A fitted model's guesses for materials that may not exist (not first-principles results)

Compound  Space group  Case  Functional  Remark  Result
Hf3Nb3GeSb2C3  Pm, No. 6  -  ML-r²SCAN  -  predicted band gap 0.00 eV
junction between PbTiO3 and La0.5Y0.5Al0.5Sc0.5O3, pseudomorphic on BiScO3(001)  -  -  an ML model of a dielectric-dependent hybrid with spin–orbit coupling  this method failed a lab check  conduction band offset (second layer relative to the first layer) 2.87 eV
Ge4Bi2S7O3  R3m, No. 160  temperature: 300 K  ML-r2SCAN+rVV10  -  isotopically pure κph 1.42 W/(m·K)
AlSe in bilayer form  -  -  ML-r2SCAN+rVV10  this method failed a lab check  energy per unit area required to separate the layers 0.224 J m-2
ScAuSn  F-43m  -  ML-r²SCAN  -  high-frequency relative permittivity 18.9
junction between InxGa1−xSb (x = 0.1875) and AlxGa1−xSb (x = 0.1875), pseudomorphic on In0.75Al0.25As(001)  -  -  ML-HSE06 with spin–orbit coupling  this method failed a lab check  valence band offset (first layer relative to the second layer) 0.16 eV
YAu on Si(110), with segregated Ge  -  -  ML-r2SCAN with HSE06 band edges  this method failed a lab check  Ec − EF at the interface 0.41 eV
AcLa7Te8S16O8  P4/nmm, No. 129  -  ML-r²SCAN  -  shear modulus 25.9 GPa
LaCoSi3  C2/m, No. 12  -  ML-r²SCAN  -  bulk modulus K 115 GPa
Cd2TeS  P-4m2, No. 115  Ge replacing Te  ML-HSE  further charges may be stable  (-1/0) defect level above the top of the valence band 1.01 eV
Rb3Sr2PaSe6  C2/m, No. 12  vacancy on the Se sublattice  ML-HSE  further charges may be stable  (0/+1) defect level above the top of the valence band 2.44 eV
Y2Mn2Cu4Ag7Ge3  P-4m2, No. 115  -  ML-r²SCAN  -  bulk modulus K 100 GPa
Pb7Mn2Si6O21  P-1, No. 2  -  ML-r²SCAN  -  formation energy per atom -2.28 eV atom⁻¹
LaRu2 on top of ZnTe(001)  -  -  ML-r2SCAN with HSE06 band edges  this method failed a lab check  Ec − EF at the interface 0.62 eV
junction between In0.1875Al0.125Ga0.6875P and In0.0625Al0.9375As0.5625P0.4375, pseudomorphic on GaP(110)  -  -  ML-HSE06 with spin–orbit coupling  this method failed a lab check  valence band offset (first layer relative to the second layer) 0.06 eV
Rb2TlCd2F7  I4/mmm, No. 139  -  ML-r²SCAN  -  predicted band gap 4.55 eV
SiO2 with a PbTa metal gate  -  -  ML-r²SCAN  a learned potential made the glass  unrelaxed W_sep 0.05 J m-2
NaRa3Ge5Ta3O21  Cmc2_1, No. 36  -  ML-r²SCAN  -  formation energy per atom -2.57 eV atom⁻¹
junction between AlxGa1−xSb (x = 0.5625) and AlAs, pseudomorphic on GaSb(001)  -  -  ML-HSE06 with spin–orbit coupling  this method failed a lab check  conduction band offset (second layer relative to the first layer) -0.60 eV
Cs3PdCO3F3  Pnnm, No. 58  F-on-O antisite defect  ML-r2SCAN with HSE06 band edges  further charges may be stable  (0/+1) defect level above the top of the valence band 1.49 eV
Ti3RhN  Imma  N migration by the vacancy mechanism, path: the easiest  ML-r2SCAN on a learned potential's paths  -  diffusion energy barrier 3.29 eV
La0.6Si0.4O1.7 in contact with ML MoTe2  -  -  ML-r2SCAN with hybrid band edges  a learned potential made the glass; this method failed a lab check  conduction band offset (CBO, the insulator minus the semiconductor) 2.94 eV
Ca(OH)2·H2O  Pmc2_1, No. 26  -  ML-HSE  -  high-frequency relative permittivity 2.45
Zn2HgO4  I41/a  -  ML-r²SCAN  -  average linear thermal expansion coefficient at room temperature 8.8 ppm/°C
V on amorphous HfSiO4  -  -  ML-r²SCAN  a learned potential made the glass; this method failed a lab check  effective workfunction Φ_eff 4.08 eV
amorphous 40.3Al2O3-56.1SiO2-3.6B2O3 (mol%)  -  -  ML-r²SCAN  a learned potential made the glass  low-frequency dielectric constant 6.05
ScSbS3  R-3, No. 148  -  ML-r2SCAN+rVV10, without spin-orbit coupling, over all directions  -  average electron effective mass 0.88 m_0
Li4MgN2  R-3m  -  ML-HSE  -  predicted band gap 2.66 eV
amorphous Sb13Ga7Te74Se6  -  -  ML-r2SCAN+D3  a learned potential made the glass  predicted band gap excluding tail states 0.89 eV
amorphous 77GeO2-23SiO2 (mol%)  -  -  ML-r2SCAN+rVV10  a learned potential made the glass  E 47.7 GPa
Y0.8Al0.2O1.5 in contact with InGaAs2  -  -  ML-r2SCAN with hybrid band edges  a learned potential made the glass; this method failed a lab check  conduction band offset (CBO, the insulator minus the semiconductor) 2.76 eV
Ca4Te3Se  P-4m2, No. 115  -  ML-r²SCAN  -  electronic dielectric permittivity εel (r2SCAN meta-GGA) 3.99